Approximate values from a learned model for real and hypothetical materials (not simulated directly):

Q: What does an ML model of the study of adsorption in HSE06+D4 (starting from r2SCAN+rVV10's structures) give for the (110) surface of FeNiP (F-43m)?
A: The adsorption energy ΔE_S calculated with HSE06+D4 is -2.0 eV.

Q: What does ML-RPBE give for the (102) face of tetragonal AuNbPtTa (P4mm)?
A: The adsorption energy of atomic nitrogen at the GGA-RPBE level is -1.8 eV.

Q: What does ML-RPBE give for the (201) face of monoclinic GeO2Ti2 (C2/m)?
A: The adsorption energy of atomic carbon at the GGA-RPBE level is 2.9 eV.

Task: estimate the ML model of the study of adsorption in HSE06+D4 (starting from r2SCAN's structures) result for the (0001) face of rhombohedral O11PbTa2V2 (R-3m).
Answer: ΔE_ads(HCOO) at the HSE06-D4 level 0.5 eV

Q: What does an ML model of the study of adsorption in HSE06 (starting from r2SCAN's structures) give for the (021) face of monoclinic Ca2SZr (Cc)?
A: The adsorption energy E_ads of H at the HSE06 level is -1.1 eV.

Q: What does ML-RPBE give for the (11-20) face of rhombohedral Ca3LaRh8 (R3m)?
A: The adsorption energy of atomic carbon at the GGA-RPBE level is 1.5 eV.

Q: What does an ML model of the study of adsorption in HSE06 (starting from r2SCAN's structures) give for the (10-10) surface of MnMg3Pb2Sn2 (P-3m1)?
A: The adsorption energy E_ads of S at the HSE06 level is -1.3 eV.

Task: estimate the ML model of the study of adsorption in HSE06+D4 (starting from r2SCAN+rVV10's structures) result for the (01-12) face of rhombohedral Mg3Te4 (R-3m).
Answer: adsorption energy ΔE_H calculated with HSE06+D4 0.2 eV

Task: estimate the ML-RPBE result for the (001) surface of UAgSc2 (P21/m).
Answer: DFT-RPBE OH adsorption energy -2.1 eV

Q: What does ML-RPBE give for the (010) surface of Y2Co2Si (C2/c)?
A: The adsorption energy of atomic hydrogen at the GGA-RPBE level is -0.8 eV.

Task: estimate the ML-r²SCAN result for the (001) surface of KV3S6 (Cm).
Answer: DFT-r2SCAN adsorption energy of atomic hydrogen -0.1 eV

Q: What does ML-RPBE give for the (131) surface of AgAu3Sn (Cmcm)?
A: The adsorption energy of atomic sulfur at the GGA-RPBE level is -0.2 eV.

Task: estimate the ML-RPBE result for the (10-11) face of hexagonal Co9La7 (P-6m2).
Answer: DFT-RPBE CO adsorption energy -2.0 eV

Task: estimate the ML model of the study of adsorption in HSE06+D4 (starting from r2SCAN's structures) result for the (10-17) face of rhombohedral AlAs3 (R-3m).
Answer: ΔE_ads(CO) at the HSE06-D4 level -0.6 eV

Task: estimate the ML-r²SCAN result for the (110) face of cubic AsV3 (Pm-3n).
Answer: ΔE_ads(H2O) at the r²SCAN level -1.1 eV

Task: estimate the ML model of the study of adsorption in HSE06+D4 (starting from r2SCAN's structures) result for the (10-11) face of rhombohedral B8O3Sc7 (R-3m).
Answer: adsorption energy ΔE_H calculated with HSE06+D4 -1.3 eV

Q: What does ML-RPBE give for the (110) face of cubic Au3HfTe4 (P-43m)?
A: The adsorption energy of atomic carbon at the GGA-RPBE level is 3.9 eV.

Task: estimate the ML-RPBE result for the (40-3) face of monoclinic Al2CuMgTh2W2 (C2/m).
Answer: adsorption energy of atomic sulfur at the GGA-RPBE level -2.7 eV

Task: estimate the ML model of the study of adsorption in HSE06 (starting from r2SCAN's structures) result for the (001) face of orthorhombic MgMoO6Pb2 (Pnma).
Answer: energy of adsorption of CO from the Heyd–Scuseria–Ernzerhof (HSE06) functional -0.1 eV

Task: estimate the ML-RPBE result for the (10-12) surface of Dy3As2S (P-3m1).
Answer: adsorption energy of atomic hydrogen at the GGA-RPBE level 0.4 eV

Q: What does an ML model of the study of adsorption in HSE06+D4 (starting from r2SCAN's structures) give for the (100) face of tetragonal H3K3Pd (P4_2/mnm)?
A: The adsorption energy ΔE_N calculated with HSE06+D4 is 1.1 eV.

Task: estimate the ML-RPBE result for the (211) face of tetragonal B2MnMo4Si (I4/mcm).
Answer: DFT-RPBE CO adsorption energy -1.8 eV

Q: What does an ML model of the study of adsorption in HSE06+D4 (starting from r2SCAN's structures) give for the (01-13) face of trigonal La2Pd2S (P-3m1)?
A: The ΔE_ads(OH) at the HSE06-D4 level is -1.9 eV.

Q: What does ML-r²SCAN give for the (111) face of cubic AlSi (Pm-3m)?
A: The DFT-r2SCAN adsorption energy of atomic hydrogen is -0.2 eV.